* amorphous Zr36Si20Te27Nb17: ML-r2SCAN meta-GGA (remark: a learned potential made the glass; the modulus is about 15% above a fully relaxed glass's) tensile modulus 85 GPa